Pd, dilute Ni solute | ML-r2SCAN meta-GGA | solution enthalpy referenced to the pure solute element 0.0 eV
tetragonal PtTiO4 [I41md] | ML-r2SCAN meta-GGA (remark: without LO-TO splitting) | highest-frequency Γ mode without LO–TO splitting 788 cm^-1
monoclinic NaBSe3 [P21/c], Na vacancy | ML-r2SCAN with HSE06 band edges (remark: further charges may be stable) | (0/1-) defect level above the top of the valence band 0.4 eV
cubic CuI(110) with a half-Heusler LiAlGe(110) overlayer | ML-r2SCAN+rVV10 with HSE06 band edges | valence band step from the substrate to the film 1.3 eV
cubic BP(110) with a cubic KZnF3(110) overlayer | ML-r2SCAN+rVV10 with HSE06 band edges | valence band step from the substrate to the film -3.8 eV
K0.5Ag0.5NbO3/PbZr0.25Ge0.75O3 on SrTiO3(001) | an ML model of a dielectric-dependent hybrid + SOC (remark: this method failed a lab check) | valence band step from the second layer to the first layer -0.3 eV
hexagonal ordered In0.25Al0.75Te [P63mc] | ML-r2SCAN+rVV10 | me* 0.4 m_e
C4H4Mn3O10P2 [P-1] | ML-r2SCAN+U and HSE06 | ion-clamped dielectric constant 2.7
Cr(110) on BeO(10−10) (wurtzite structure) | ML-r2SCAN+rVV10 with HSE06 band edges | electron Schottky barrier 5.0 eV
monoclinic CaAu6In2 [C2/m], neutral In vacancy, indium-rich environment | ML-r2SCAN meta-GGA | defect formation enthalpy ΔHf 0.9 eV
monoclinic Fe40Sb7Se (010) [C2/m] | ML-r2SCAN meta-GGA | surface energy 1.5 J/m2
hexagonal CdSe(10-10) with a rhombohedral NaTlO2(10-14) overlayer, fit 2 | ML-r2SCAN+rVV10 with HSE06 band edges | valence band step from the substrate to the film -1.1 eV